formula & symmetry & case & method & remark & result \\
\hline
tetragonal Cs₂InBSe₄ & I4̄ & neutral boron vacancy (V_B), under boron-rich conditions & ML-DFT (r2SCAN) & - & E_f 2.1 eV \\
rhombohedral YCuO₂ & R3̄m & tungsten substituting for yttrium (W_Y), growth conditions giving the lowest defect formation energy & ML-r2SCAN with HSE06 band edges & further charges may be stable & formation energy with the Fermi level at midgap 4.4 eV \\
tetragonal ScCoBN & P4/nmm & neutral nitrogen vacancy (V_N), under nitrogen-rich conditions & ML-DFT (r2SCAN) & - & E_f 3.4 eV \\
tetragonal CrFe₂Pt & I4/mmm & - & ML-DFT (r2SCAN) & - & Drude plasma frequency 4.9 eV \\
Al-terminated LiAlO₂(101) (γ-LiAlO2 type)–Zn(0001) interface & - & - & ML-r2SCAN+rVV10 with HSE06 band edges & - & Schottky barrier to the conduction band 2.7 eV \\
(010) orthorhombic In₂TeSe₅ surface & Cmcm & - & ML-r2SCAN+rVV10 & - & work function φ 5.5 eV \\
orthorhombic Ca₅U₃N₈ & F222 & - & ML-DFT (r2SCAN) & - & E_form -1.5 eV per atom \\
tetragonal SrMg₂GaGe & I4mm & - & ML-DFT (PBEsol) & - & predicted Eg 0.0 eV \\
(001) tetragonal MgInBi₂ surface & P4/mmm & - & ML-r2SCAN+rVV10 & - & surface energy per unit area 0.4 J/m² \\
orthorhombic Sc₂TeS₂ & Immm & - & ML-r2SCAN and r2SCAN+rVV10 & - & static dielectric constant 20 \\
hexagonal Sc & P6₃/mmc & dilute-limit U incorporation & ML-DFT (r2SCAN) & - & enthalpy of solution from the pure element 0.7 eV \\
tetragonal Y₂ScMg₃ & P4/mmm & - & ML-DFT (r2SCAN) & - & shear modulus G 26 GPa \\
tetragonal Y₅Ga & P4/mmm & - & ML-DFT (r2SCAN) & - & predicted Eg 0.0 eV \\
cubic Rh₇In & Fm3̄m & - & ML-DFT (r2SCAN) & - & shear modulus G 124 GPa \\
triclinic C₂₀H₂₂MnN₁₂O₄ & P1̄ & - & ML-r2SCAN+rVV10 & - & predicted Eg 1.6 eV \\
interface of In₀.₁₈₇₅Al₀.₇₅Ga₀.₀₆₂₅N with In₀.₁₂₅Al₀.₈₇₅N, coherently strained to (0001)-oriented GaN & - & - & ML-HSE06 + spin-orbit coupling & this method failed a lab check & CBO (second layer − the first layer) 0.4 eV \\